# Surrogate-model predictions for real and hypothetical materials

crystal	method	remark	hole barrier from the first layer into the second layer [eV]
In0.125Ga0.875As0.6875Sb0.3125/In0.1875Al0.8125P on In0.25Al0.75As(001)	ML-HSE06 + spin-orbit coupling	this method failed a lab check	1.1
interface of Si1−xGex (x = 0.21875) with Si1−xGex (x = 0.3125) (substrate: Si0.75Ge0.25(110))	ML-HSE06 + spin-orbit coupling	this method failed a lab check	-0.1
interface of CdxZn1−xO (x = 0.125) with In0.25Al0.5Ga0.25N (substrate: ZnO(10−10))	ML-HSE06 + spin-orbit coupling	this method failed a lab check	0.2
In0.375Ga0.625As0.875Sb0.125/In0.8125Ga0.1875As0.3125P0.6875 on In0.05Ga0.95As(001)	ML-HSE06 + spin-orbit coupling	this method failed a lab check	0.5
interface of InAs with AlxGa1−xSb (x = 0.6875) (substrate: Al0.1875Ga0.8125Sb(110))	ML-HSE06 + spin-orbit coupling	this method failed a lab check	-0.3
interface of AlAs1−xPx (x = 0.5) with In0.4375Al0.125Ga0.4375P (substrate: AlAs0.6875P0.3125(001))	ML-HSE06 + spin-orbit coupling	this method failed a lab check	-0.2
interface of CdS1−xTex (x = 0.0625) with InxGa1−xP (x = 0.9375) (substrate: In0.625Al0.375As(001))	ML-HSE06 + spin-orbit coupling	this method failed a lab check	-0.6
interface of Hg0.6875Cd0.3125S0.0625Se0.9375 with CdSe1−xTex (x = 0.3125) (substrate: GaSb(001))	ML-HSE06 + spin-orbit coupling	this method failed a lab check	0.0
interface of Si1−xGex (x = 0.8125) with Si0.15625Ge0.78125Sn0.0625 (substrate: Si0.5Ge0.5(001))	ML-HSE06 + spin-orbit coupling	this method failed a lab check	-0.2
interface of GaP with CdxMg1−xSe (x = 0.4375) (substrate: MgS0.75Te0.25(001))	ML-HSE06 + spin-orbit coupling	this method failed a lab check	1.1
interface of In0.875Ga0.125As0.3125P0.6875 with InxGa1−xP (x = 0.6875) (substrate: InP(001))	ML-HSE06 + spin-orbit coupling	this method failed a lab check	0.1
interface of InxGa1−xAs (x = 0.625) with In0.25Al0.625Ga0.125As0.375Sb0.625 (substrate: InP(001))	ML-HSE06 + spin-orbit coupling	this method failed a lab check	-0.3
interface of HgxCd1−xS (x = 0.5) with InxGa1−xP (x = 0.625) (substrate: Zn0.875Cd0.125Se(001))	ML-HSE06 + spin-orbit coupling	this method failed a lab check	-0.4
CdS0.75Te0.25/CdSe0.75Te0.25 on InAs(001)	ML-HSE06 + spin-orbit coupling	this method failed a lab check	-0.2
Zn0.3125Cd0.6875S/In0.9375Al0.0625As0.5P0.5 on InAs(001)	ML-HSE06 + spin-orbit coupling	this method failed a lab check	-0.9
Zn0.375Cd0.625S0.25Se0.75/InP on In0.875Al0.125As(001)	ML-HSE06 + spin-orbit coupling	this method failed a lab check	-0.5
interface of HgxCd1−xTe (x = 0.6875) with ZnTe (substrate: MgTe(001))	ML-HSE06 + spin-orbit coupling	this method failed a lab check	0.2
interface of In0.9375Al0.0625As0.875Sb0.125 with AlxGa1−xSb (x = 0.75) (substrate: GaSb(001))	ML-HSE06 + spin-orbit coupling	this method failed a lab check	-0.2
interface of In0.625Al0.3125Ga0.0625As with AlAs1−xSbx (x = 0.875) (substrate: In0.625Ga0.375P(001))	ML-HSE06 + spin-orbit coupling	this method failed a lab check	-0.6
interface of InxAl1−xAs (x = 0.8125) with AlAs1−xSbx (x = 0.6875) (substrate: GaSb(001))	ML-HSE06 + spin-orbit coupling	this method failed a lab check	-0.1
interface of AlAs1−xSbx (x = 0.125) with ZnSe (substrate: AlP0.625Sb0.375(001))	ML-HSE06 + spin-orbit coupling	this method failed a lab check	0.7
interface of InxAl1−xSb (x = 0.3125) with In0.5625Al0.4375As0.5Sb0.5 (substrate: GaSb(001))	ML-HSE06 + spin-orbit coupling	this method failed a lab check	0.3
interface of InxGa1−xSb (x = 0.0625) with In0.625Al0.375As0.8125Sb0.1875 (substrate: GaSb(110))	ML-HSE06 + spin-orbit coupling	this method failed a lab check	0.6
interface of Si1−xGex (x = 0.1875) with Sn1−xGex (x = 0.78125) (substrate: Si0.75Ge0.25(001))	ML-HSE06 + spin-orbit coupling	this method failed a lab check	-1.0